Estimated by a model fitted to DFT

compound  functional  work of separation W_sep [J/m^2]
hexagonal C(0001)/L10 NbIr(100) stack  ML-r2SCAN+rVV10  1.74